A fitted model's guesses for possibly hypothetical materials.

Compound; Method; Remark; Elastic modulus [GPa]
amorphous S37Zn35Mg28 oxide; ML-r2SCAN+rVV10; a learned potential made the glass; 68
amorphous Sb0.15Te0.85; ML-r2SCAN+rVV10; a learned potential made the glass; 20.1
amorphous Si73N19H3O5 at 1.964 g/cm³; ML-r2SCAN+rVV10; a learned potential made the glass; 83
amorphous P0.66W0.18Hf0.09Bi0.07O2.48; ML-r2SCAN+rVV10; a learned potential made the glass; 49.8
amorphous yttrium oxynitride (N/(N+O) = 0.33); ML-r2SCAN+rVV10; a learned potential made the glass; 104
amorphous Si46H20C22N12 at 1.886 g/cm³; ML-r2SCAN+rVV10; a learned potential made the glass; 83
amorphous In0.01Ge0.02Te0.97; ML-r2SCAN+rVV10; a learned potential made the glass; 19.1
amorphous W0.65Co0.23Hf0.12; ML-r²SCAN; "a learned potential made the glass; the modulus is about 15% above a fully relaxed glass's"; 184
amorphous tantalum germanium oxynitride (Ge/(Ta+Ge) = 0.2, N/(N+O) = 0.83); ML-r2SCAN+rVV10; a learned potential made the glass; 145
amorphous Zr0.68Si0.26Hf0.06O2; ML-r2SCAN+rVV10; a learned potential made the glass; 117
amorphous Fe0.59Hf0.23B0.18; ML-r²SCAN; "a learned potential made the glass; the modulus is about 15% above a fully relaxed glass's"; 144
amorphous Ge9Se67Te24; ML-r2SCAN+rVV10; a learned potential made the glass; 14.6
amorphous Ag0.46S0.54; ML-r2SCAN+rVV10; a learned potential made the glass; 36.1
amorphous Zn0.58Pb0.42O; ML-r2SCAN+rVV10; a learned potential made the glass; 44.1
amorphous Zr0.04C0.88N0.08 (mass density 3.338 g cm⁻³); ML-r2SCAN+rVV10; a learned potential made the glass; 689
amorphous Al0.57Nb0.26Si0.1K0.07O1.74; ML-r2SCAN+rVV10; a learned potential made the glass; 100
amorphous Zr0.67W0.33; ML-r²SCAN; "a learned potential made the glass; the modulus is about 15% above a fully relaxed glass's"; 86
amorphous La0.39Zr0.25Hf0.25Mg0.11O1.7; ML-r2SCAN+rVV10; a learned potential made the glass; 109
amorphous Y36Al33Si25B6 oxynitride with 49% N; ML-r2SCAN+rVV10; a learned potential made the glass; 137
amorphous Al86Zr14 oxide; ML-r2SCAN+rVV10; a learned potential made the glass; 157
amorphous Si0.41B0.33Al0.26O1.71; ML-r2SCAN+rVV10; a learned potential made the glass; 58
amorphous Si80C20 at 2.203 g/cm³; ML-r2SCAN+rVV10; a learned potential made the glass; 119
amorphous Sn0.07Ge0.19Se0.74; ML-r2SCAN+rVV10; a learned potential made the glass; 14.4
amorphous Zr0.33Ir0.13C0.28H0.26 (mass density 2.119 g cm⁻³); ML-r2SCAN+rVV10; a learned potential made the glass; 146
amorphous Si38Hf32Nb30 oxide; ML-r2SCAN+rVV10; a learned potential made the glass; 77
amorphous C0.62O0.38 (mass density 1.947 g cm⁻³); ML-r2SCAN+rVV10; a learned potential made the glass; 91
amorphous Ge0.32Te0.34S0.34; ML-r2SCAN+rVV10; a learned potential made the glass; 20.5
amorphous Ge25Sb38S37; ML-r2SCAN+rVV10; a learned potential made the glass; 30.1
amorphous Ga0.55Al0.29W0.16O1.74; ML-r2SCAN+rVV10; a learned potential made the glass; 91
amorphous Mo51Ni36Ti7Nb6 oxide; ML-r2SCAN+rVV10; a learned potential made the glass; 59
amorphous Fe0.64Zn0.22Co0.14; ML-r²SCAN; "a learned potential made the glass; the modulus is about 15% above a fully relaxed glass's"; 130
amorphous Ta0.2Fe0.09Si0.71; ML-r²SCAN; "a learned potential made the glass; the modulus is about 15% above a fully relaxed glass's"; 144